# Properties predicted by machine learning for known or invented materials (not first-principles results)

[ML-PBE0] SrAcScTiO6 in P42/mmc (remark: without LO-TO splitting): ω_max(Γ) = 812 cm-1
[ML-r2SCAN+rVV10 with HSE06 band edges] Au(111) on Nb2O5(100) (B-type pentoxide structure): electron injection barrier = 0.48 eV
[ML-r2SCAN+rVV10] BaAgScSe3 in P21/m, temperature: 300 K: isotopically pure lattice thermal conductivity = 1.50 W/(m·K)
[ML-r2SCAN with HSE06 band edges] BaF2 in Fm-3m, interstitial H (remark: further charges may be stable): (+1/0) thermodynamic transition level above the valence band edge = 5.65 eV
[ML-r2SCAN+rVV10] C15H17FO3 in P-1: effective mass of electrons = 8.5 m₀
[ML-DD-r2SCANH with spin-orbit coupling] ordered Zr0.9375Ti0.0625O2 in P1: estimated E_gap = 5.40 eV
[ML-r2SCAN+D3] As–Se–S glass (23 at.% As, 48 at.% Se and 29 at.% S) (remark: a learned potential made the glass): ΔE_form = 0.02 eV per atom
[ML-hybrid DFT (HSE06)] NaCaBiWO6 in R3: ε∞ = 4.26